Values estimated by a neural network for possibly hypothetical materials (not simulated directly).

When FrRbSb3 in Fmmm is calculated with ML-r2SCAN and r2SCAN+rVV10, the high-frequency dielectric constant ε∞ is 7.77.
When Y2MnSnO6 in R3 is calculated with ML-r2SCAN+U (remark: without LO-TO splitting), the maximum zone-center phonon frequency (no LO-TO splitting) is 616 cm^-1.
We ran ML-HSE06 hybrid DFT on ordered In0.75Al0.25Sb in I-42m and found that its estimated band gap is 0.84 eV.
When Cs2CuMnS4 in Fddd is calculated with ML-r2SCAN+rVV10, the bulk modulus B0 is 22.1 GPa.
We ran ML-r2SCAN meta-GGA on a NbCr2 contact on GaSb(001) and found that its interfacial energy σ is 0.80 J/m2.
We ran ML-r2SCAN+rVV10 on a dilute Zn solute in C in P63/mmc and found that its enthalpy of dissolution of the solute from its elemental form is 6.96 eV.
When the Si1−xGex (x = 0.25)–Si0.59375Ge0.3125Sn0.09375 heterointerface grown on Si(001) is calculated with ML-HSE06+SOC (remark: this method failed a lab check), the valence band offset (first layer relative to the second layer) is -0.40 eV.
We ran ML-r2SCAN+rVV10 on a-Si-Al-B-O-N (cation ratio Si:Al:B = 58:36:6, N/(N+O) = 0.59) (remark: a learned potential made the glass) and found that its mass per unit volume is 2.91 g/cm³.
When Pna21 CdP2(100) on F-43m BeS(110) is calculated with ML-r2SCAN+rVV10 with HSE06 band edges, the valence band offset (film relative to the substrate) is 1.59 eV.
When Mg3Sb2S in P-6m2 is calculated with ML-DFT (PBEsol), the bulk modulus B0 is 50.3 GPa.
We ran ML-r2SCAN+rVV10 on P21/c SrBiO3(011) on Pnma MoO3(100) (remark: this method failed a lab check) and found that its ideal work of separation (W_sep) is 0.61 J/m2.
When SiMo9RhSe7O12 in Cmc21 is calculated with ML-r2SCAN and r2SCAN+rVV10, the high-frequency dielectric constant ε∞ is 9.7.
When Ba3Sr5Zn3Rh8 in Ima2 is calculated with ML-r2SCAN meta-GGA, the bulk modulus B0 is 54 GPa.
We ran ML-r2SCAN+rVV10 on a cubic ZrO2(111)/Y2Si2O7(110) stack (remark: this method failed a lab check) and found that its ideal work of separation (W_sep) is 1.70 J/m2.
We ran ML-r2SCAN+rVV10 on a Pd5B2(100)/TlErS2(0001) stack (remark: this method failed a lab check) and found that its ideal work of separation (W_sep) is 0.92 J/m2.
When SrInGaAs2 in P-3 is calculated with ML-r2SCAN+rVV10, without spin-orbit coupling, averaged at 300 K, over all directions, the avg. mh* is 0.315 m_0.